Predictions of a model fitted to DFT for possibly hypothetical materials (not simulated directly)

[ML-r²SCAN] monoclinic Nb₂NaSbO₈ (space group C2/m): effective mass (holes) = 2.7 m0
[ML-r2SCAN+rVV10] orthorhombic Cr₄Bi₂O₁₅ (space group P2₁2₁2): effective mass (holes) = 6 m0
[ML-r²SCAN] monoclinic ZnRbCl₂F (space group C2/c): effective mass (holes) = 3 m0
[ML-r²SCAN] Sr2AlNbO6 (space group P4mm): effective mass (holes) = 1.5 m0